A fitted model's guesses (not first-principles results).

When the (041) surface of Cs2K2PdO2Cl2 in Pbam is calculated with ML-r2SCAN+rVV10, the surface energy σ is 0.42 J m-2. When monolayer SnSe on Pb(100) is calculated with ML-r2SCAN+rVV10 with HSE06 band edges (remark: this method failed a lab check), the φBn is 0.65 eV. We ran ML-r2SCAN with HSE06 band edges on Zr3Ga2 on GaN(000-1) (remark: this method failed a lab check) and found that its φBn is 0.89 eV. When bilayer Cr₂S₂O is calculated with ML-r2SCAN+rVV10 (remark: this method failed a lab check), the work of adhesion (Wad) is 0.363 J m-2. We ran ML-r²SCAN on a (111)-oriented surface of CaNiGa₅ in No. 123 and found that its surface energy σ is 0.88 J m-2. When TiNb₂Rh in No. 99 is calculated with ML-r²SCAN, the estimated band gap Eg is 0.00 eV. We ran ML-r²SCAN on SrNbVO₆ in No. 2 and found that its average lattice thermal conductivity κL at room temperature without isotope scattering (Boltzmann transport equation, r2SCAN) is 2.66 W m-1 K-1. When V(Sn) in Mg₂SnSe₄ in No. 82 is calculated with ML-r2SCAN with HSE06 band edges (remark: further charges may be stable), the (+1/0) CTL above the VBM is 1.25 eV. When Ba and Pb on each other's sites in BaTi4V2P2PbO20 in C2/m (charge: 0) is calculated with ML-r²SCAN, the ΔE for site exchange of a nearby atom pair is 0.10 eV. When amorphous Hf0.9Sr0.1O1.9 on GaN is calculated with ML-r2SCAN with hybrid band edges (remark: a learned potential made the glass; this method failed a lab check), the conduction band offset ΔEc (positive if lower in GaN) is 1.97 eV. We ran ML-HSE06 with spin–orbit coupling on In0.25Al0.5625Ga0.1875As0.3125Sb0.6875/Zn0.75Cd0.25Te on InAs(001) (remark: this method failed a lab check) and found that its valence band offset ΔEv (positive if lower in Zn₀.₇₅Cd₀.₂₅Te) is 0.32 eV. When a (010)-oriented surface of Li₃TeF₂ in No. 71 is calculated with an ML model of the study of adsorption in HSE06+D4 (starting from r2SCAN's structures), the ΔE_ads of F (HSE06-D4) is -0.19 eV. When the β′-NbRu (101)/monoclinic zinc diarsenide (100) interface is calculated with ML-r2SCAN+rVV10 (remark: this method failed a lab check), the ideal work of separation (W_sep) is 2.21 J m-2. We ran ML-r2SCAN+U on PdHf₂O₆ in No. 193 and found that its elastic shear modulus is 86 GPa. When amorphous 65Nb₂O₅–31Al₂O₃–4Ta₂O₅ (mol%) is calculated with ML-r2SCAN+rVV10 (remark: a learned potential made the glass), the formation energy is -2.94 eV atom⁻¹. When amorphous Fe₅₆Y₂₀Al₁₀B₁₄ is calculated with ML-r²SCAN (remark: a learned potential made the glass; the modulus is about 15% above a fully relaxed glass's), the Young modulus is 94 GPa.